Estimates for ideal, clean interfaces

Compound & Theory & Remark & Ideal work of separation (W$_{sep}$) [J/m^2] \\
\hline
Nb$_{2}$Se(001) on Rh(100) & estimated r2SCAN+rVV10 & - & 2.82 \\
Fd-3m YIr2(111) on C2/c ZnSiO3(100) & estimated r2SCAN+rVV10 & this method failed a lab check: work of separation & 3.26 \\
P21/m TaS3(10-1) on P63mc InN(10-10) & estimated r2SCAN+rVV10 & this method failed a lab check: work of separation & 0.56 \\
bcc W(111) on Be(0001) & estimated r2SCAN+rVV10 & - & 4.15 \\